{"compound": "NaSrInTe6S12", "space_group": "P21/c", "method": "ML-r2SCAN", "bulk elastic modulus [GPa]": 20.9}
{"compound": "Cs2MgSe3 (cesium magnesium selenide)", "space_group": "Cc", "method": "ML-r²SCAN+rVV10", "bulk elastic modulus [GPa]": 17.2}
{"compound": "Ba7Al4Ga12PdO32", "space_group": "P-4m2", "method": "ML-r2SCAN", "bulk elastic modulus [GPa]": 102}
{"compound": "intermetallic Y12Co5Ag", "space_group": "Immm", "method": "ML-r2SCAN", "bulk elastic modulus [GPa]": 53}